Q: What does ML-r2SCAN shifted to the HSE06 gap give for O11Te3Zr2 in P21/c?
A: The birefringence at 589 nm is 0.12.

Q: What does ML-r2SCAN+rVV10 shifted to the HSE06 gap give for Hf2(O2)F6 in Cmmm?
A: The birefringence at 589 nm is 0.22.

Q: What does ML-r2SCAN+U shifted to the HSE06 gap give for Ca3MnO5 in I4/mcm?
A: The birefringence at 589 nm is 0.09.

Q: What does ML-r2SCAN+rVV10 shifted to the HSE06 gap give for Li4Sc3Se4Te4Y in Pnma?
A: The birefringence at 589 nm is 0.4.